ML-r2SCAN predicts that YLa2Ac8As2S9 (space group P3m1) has a plasma frequency of 3.83 eV. ML-r2SCAN predicts that NCu2Pt (space group Pmmn) has a plasma frequency of 4.08 eV.